Surrogate-model predictions for materials that may not exist.

ML-r²SCAN with spin–orbit coupling run on orthorhombic SrV2Mo2O9 in Pbcm, #57 finished: energy separation of the spin-split conduction bands = 0.0 meV
ML-r²SCAN with spin–orbit coupling run on monoclinic Na2PdSi2O7 in C2/c, #15 finished: energy separation of the spin-split conduction bands = 0.0 meV
ML-r²SCAN with spin–orbit coupling run on tetragonal RbLiLuAlPo2O2 in I4mm, #107 finished: energy separation of the spin-split conduction bands = 3.5 meV
ML-r²SCAN with spin–orbit coupling run on orthorhombic YScSe2Br2 in Pmm2, #25 finished: energy separation of the spin-split conduction bands = 0.0 meV
ML-r²SCAN with spin–orbit coupling run on monoclinic Cs6KRbZn4Sn4 in Cc, #9 finished: energy separation of the spin-split conduction bands = 1.3 meV
ML-r²SCAN with spin–orbit coupling run on orthorhombic Rb2PtBr2Cl2 in Cmmm, #65 finished: energy separation of the spin-split conduction bands = 0.0 meV
ML-r²SCAN with spin–orbit coupling run on Y2Mo2O9 in P-1 finished: energy separation of the spin-split conduction bands = 0.0 meV
ML-r²SCAN with spin–orbit coupling run on CaGa2O4 in Fd-3m finished: energy separation of the spin-split conduction bands = 0.0 meV
ML-r²SCAN with spin–orbit coupling run on orthorhombic Ca3ZnO4 in Cmmm, #65 finished: energy separation of the spin-split conduction bands = 0.0 meV
ML-r²SCAN with spin–orbit coupling run on rhombohedral K3Na3MgBr8 in R-3, #148 finished: energy separation of the spin-split conduction bands = 0.0 meV
ML-r²SCAN with spin–orbit coupling run on Rb2KBP2 in C2/c finished: energy separation of the spin-split conduction bands = 0.0 meV
ML-r²SCAN with spin–orbit coupling run on monoclinic K6Ba3Tl4Ge5O24 in P2_1, #4 finished: energy separation of the spin-split conduction bands = 0.0 meV
ML-r²SCAN with spin–orbit coupling run on Ag2CrTiO6 in P-1 finished: energy separation of the spin-split conduction bands = 0.0 meV
ML-r²SCAN with spin–orbit coupling run on SrCaSn2Ge2P4O20 in P-1 finished: energy separation of the spin-split conduction bands = 0.0 meV
ML-r²SCAN with spin–orbit coupling run on orthorhombic PTeCl9 in Ima2, #46 finished: energy separation of the spin-split conduction bands = 2.5 meV
ML-r²SCAN with spin–orbit coupling run on monoclinic Na3YBi2Se6 in C2/m, #12 finished: energy separation of the spin-split conduction bands = 0.0 meV
ML-r²SCAN with spin–orbit coupling run on orthorhombic Ba3Li6MgV2TeO14 in Pnma, #62 finished: energy separation of the spin-split conduction bands = 0.0 meV
ML-r²SCAN with spin–orbit coupling run on triclinic C12H8CdN2O5 in P-1, #2 finished: energy separation of the spin-split conduction bands = 0.0 meV
ML-r²SCAN with spin–orbit coupling run on orthorhombic Ta4CuSnPbO14 in Pnma, #62 finished: energy separation of the spin-split conduction bands = 0.0 meV
ML-r²SCAN with spin–orbit coupling run on triclinic H30C10Br6N5O2F15 in P-1, #2 finished: energy separation of the spin-split conduction bands = 0.0 meV
ML-r²SCAN with spin–orbit coupling run on tetragonal CaYAsS in P4_2/mcm, #132 finished: energy separation of the spin-split conduction bands = 0.0 meV
ML-r²SCAN with spin–orbit coupling run on BaRhFeO4 in Pca21 finished: energy separation of the spin-split conduction bands = 0.7 meV
ML-r²SCAN with spin–orbit coupling run on tetragonal KPt(HF2)F4 in P4/mbm, #127 finished: energy separation of the spin-split conduction bands = 0.0 meV
ML-r²SCAN with spin–orbit coupling run on orthorhombic Cs2ZrO3 in Cmcm, #63 finished: energy separation of the spin-split conduction bands = 0.0 meV
ML-r²SCAN with spin–orbit coupling run on tetragonal GeO in I4/m, #87 finished: energy separation of the spin-split conduction bands = 0.0 meV
ML-r²SCAN with spin–orbit coupling run on orthorhombic PtS in Cmcm, #63 finished: energy separation of the spin-split conduction bands = 0.0 meV
ML-r²SCAN with spin–orbit coupling run on rhombohedral KAgMg2Cl6 in R3, #146 finished: energy separation of the spin-split conduction bands = 0.0 meV
ML-r²SCAN with spin–orbit coupling run on bromapatite (Ca5(PO4)3Br) finished: energy separation of the spin-split conduction bands = 0.0 meV
ML-r²SCAN with spin–orbit coupling run on monoclinic CsNb(PO4)2 in C2/c, #15 finished: energy separation of the spin-split conduction bands = 0.0 meV
ML-r²SCAN with spin–orbit coupling run on trigonal La3Ga5SiO14 in P321, #150 finished: energy separation of the spin-split conduction bands = 0.0 meV
ML-r²SCAN with spin–orbit coupling run on trigonal Cs3TlTe2Se6 in P-3, #147 finished: energy separation of the spin-split conduction bands = 0.0 meV
ML-r²SCAN with spin–orbit coupling run on Ti2Bi2P4CO19 in Cm finished: energy separation of the spin-split conduction bands = 11.2 meV